Surrogate-model predictions

## wurtzite GaN, N vacancy defect neighboring Br incorporated on the N sublattice (VN–BrN)
estimated HSE06 results
binding energy (positive if they attract) (Br_N(0) + v_N(+1) → Br_N–v_N(+1)): 1.27 eV

## 4H-SiC in P6₃mc, no. 186, interstitial N atom neighboring Ga incorporated on the Si sublattice (Nᵢ–Ga_Si)
surrogate HSE06 results
binding energy (positive if they attract) (Ga_Si(-1) + N_i(-1) → Ga_Si–N_i(-2)): -0.55 eV